Estimated by a model fitted to DFT

With surrogate hybrid DFT (HSE06), we obtain for Sb on Si's site next to vanadium (V, which isn't a vacancy) on Si's site in 4H-SiC (P63mc) an Eb (> 0 is attractive) for (Sb_Si–vanadium_Si)^•• formed from Sb_Si^• + vanadium_Si^• of -0.33 eV.
With estimated hybrid DFT (HSE06), we obtain for Mo on Hf's site next to Sr on Hf's site in HfO2 (Pca21) (remark: shallow levels aren't counted) a triple acceptor level (3−/2−) above Ev of 4.84 eV.
Calculations on B on Al's site next to Si on Al's site in θ-Al2O3 (C2/m) with ML-predicted hybrid DFT (HSE06) yield an Eb (> 0 is attractive) for EF at midgap of 0.07 eV.